A fitted model's guesses.

Sr₂CaAl₄Ag₂Pd₉ in Pmm2 by ML-r²SCAN -> reflectivity at 633 nm 60.8 %
TaCaSn intermetallic in I4/mmm by ML-r²SCAN -> reflectivity at 633 nm 46.1 %
Sr₂ZnPdN (strontium zinc palladium nitride) in P4/mmm by ML-r²SCAN -> reflectivity at 633 nm 42.3 %
Co5Ir5B2 in F-43m by ML-r²SCAN -> reflectivity at 633 nm 64.2 %
LaRhIrGa₂ intermetallic in I4̄m2 by ML-r²SCAN -> reflectivity at 633 nm 53.0 %
ScAlTiZn intermetallic in P4mm by ML-r²SCAN -> reflectivity at 633 nm 55.9 %
Zr₁₅Bi intermetallic in P6̄m2 by ML-r²SCAN -> reflectivity at 633 nm 58.9 %
LaPdScS₃ (lanthanum palladium scandium sulfide) in P2₁/m by ML-r²SCAN -> reflectivity at 633 nm 31.0 %
WPd₂Au intermetallic in P4/mmm by ML-r²SCAN -> reflectivity at 633 nm 59.5 %
Ru4O9 in C2/c by ML-r²SCAN -> reflectivity at 633 nm 40.4 %
Y₂Co₁₂P₇ (yttrium cobalt phosphide) in P6̄ by ML-r²SCAN -> reflectivity at 633 nm 52.0 %
Sc5HfSe8 in Immm by ML-r²SCAN -> reflectivity at 633 nm 17.1 %